Approximate values from a learned model for materials that may not exist (not simulated directly).

Within ML-r²SCAN, quasi-harmonic to first order, SrCoGe [Pnma] is found to have a mean linear thermal expansion at 300 K by r2SCAN of 15 10⁻⁶/K.
Within ML-r2SCAN, CaMgSiO4 (calcium magnesium orthosilicate) [Cmcm] (T = 300 K) is found to have an isotopically pure lattice thermal conductivity of 11 W/(m K).
orthorhombic AlInN2(110) [wurtzite (10-10)]/monoclinic GdTaO4(001) was studied in ML-r²SCAN+rVV10 (remark: this method failed a lab check), where its work of separation equals 1.9 J/m².
the GaAs1−xPx (x = 0.0625)/AlAs1−xPx (x = 0.0625) heterojunction, pseudomorphic on GaAs(001) was studied in ML-HSE06 + SOC (remark: this method failed a lab check), where its hole barrier from the first layer into the second equals 0.6 eV.
Er3CuS(001) [Cmcm] was studied in ML-r2SCAN, where its work function equals 3.1 eV.
Within ML-r²SCAN+rVV10, the (110) face of Ag2PtCl6 (silver hexachloroplatinate) [Fm-3m] (from the bulk band edges) is found to have an ionization potential of 7.3 eV.
The (111) face of NiF2 (nickel fluoride) [P4_2/mnm] (from the bulk band edges) was studied in ML-HSE06, where its ionization potential equals 9.1 eV.
Ag5Au3Si2 [P2_1/m] was studied in ML-LDA, where its bulk modulus equals 134 GPa.
amorphous Ga2Ge6Te92 was studied in ML-r²SCAN+rVV10 (remark: a learned potential made the glass), where its Young's modulus equals 19 GPa.
Within an ML model of a dielectric-dependent hybrid + SOC, the β-(AlxGa1−x)2O3 (x = 0.125)/β-Al0.75In0.5Ga0.75O3 heterojunction, pseudomorphic on β-AlGaO3(001) (remark: this method failed a lab check) is found to have a hole barrier from the first layer into the second of -0.2 eV.
Within ML-r²SCAN+rVV10, the RuAl(110)/PbI2 monolayer contact is found to have a unrelaxed work of separation of 1.2 J/m².
the AlAs/AlSb heterojunction, pseudomorphic on GaAs(001) was studied in ML-HSE06 + SOC (remark: this method failed a lab check), where its electron barrier from the first layer into the second equals -0.1 eV.